Estimated by a model fitted to DFT

Compound	System	Method	Result
monoclinic HfO2	extra, interstitial N atom beside substitutional N on the O sublattice	ML-estimated HSE06	stabilization energy of the pair in N_O(+4) + N_i(+2) → N_O–N_i(+6) -0.49 eV
4H-SiC	single Co interstitial adjacent to a single Ga atom replacing Si	surrogate HSE06	binding energy of the pair in charge state +1 1.32 eV